ML estimates (not simulated directly)

Calculations on the (10-11) surface of Th4Se in R-3 with ML-r2SCAN meta-GGA yield a surface energy of 1.0 J/m2.

With ML-HSE06 hybrid DFT, we obtain for K2TiI4Cl2 in C2/m a predicted band gap of 1.6 eV.

Calculations on the (101) surface of Sn2Te in Pbcn with ML-r2SCAN meta-GGA yield a work function of 4.3 eV.

Calculations on In0.6875Ga0.3125As0.5625Sb0.4375/In0.25Al0.25Ga0.5As0.25Sb0.75 on Al0.5625Ga0.4375Sb(001) with ML-HSE06 with spin–orbit coupling (remark: this method failed a lab check) yield a hole barrier from the first layer into the second of -0.1 eV.

With ML-r2SCAN meta-GGA, we obtain for OSi in Imma a formation energy of -1.9 eV/atom.

Calculations on P42/mnm MgF2(110) on I-42d CuGaSe2(110) with ML-r²SCAN+rVV10 with HSE06 band edges yield a valence offset (film less substrate) of -6.1 eV.

With ML-r²SCAN+rVV10, we obtain for the Mg(0001) [P6<sub>3</sub>/mmc]/Ar(111) [Fm-3m] interface (remark: this method failed a lab check) a work of separation of 0.1 J/m².

Calculations on P-4m2 InGaP2(100) [zincblende (110)] on Pmn21 Ag3PSe4(110) with ML-r²SCAN+rVV10 with HSE06 band edges yield a valence offset (film less substrate) of 0.2 eV.